Surrogate-model predictions

When a RuAl(110) coating on B-terminated ScB₂(0001) is calculated with estimated r2SCAN+rVV10 (remark: this method has passed no lab check, and failed one on pairs that react), the interface separation energy is 5.12 J m-2. When cubic MgPd(100) grown on orthorhombic NiSi(011) is calculated with estimated r2SCAN+rVV10, the work of separation per unit area is 3.36 J m-2. We ran estimated r2SCAN+rVV10 on hexagonal WC(112̄0) grown on cubic CoAl(110) and found that its work of separation per unit area is 4.19 J m-2. We ran estimated r2SCAN+rVV10 on hexagonal MoSe₂(0001) grown on perovskite GdScO₃(110) and found that its work of separation per unit area is 0.38 J m-2. We ran estimated r2SCAN+rVV10 on R-3m SrSn2As2(0001) on Ibam Ba2ZnBi2(110) (remark: this method failed a lab check: work of separation) and found that its work of separation per unit area is 0.45 J m-2. We ran estimated r2SCAN+rVV10 on tetragonal MoSi₂(001) grown on orthorhombic Pt₂Ge₃(001) and found that its work of separation per unit area is 2.29 J m-2. We ran estimated r2SCAN+rVV10 on P63/mmc CuS(0001) on Pm-3m ScAl3(111) and found that its work of separation per unit area is 1.93 J m-2. When a CuPd(110) coating on Ta-terminated tungsten carbide-type TaN(101̄1) is calculated with estimated r2SCAN+rVV10 (remark: this method has passed no lab check, and failed one on pairs that react), the interface separation energy is 4.22 J m-2.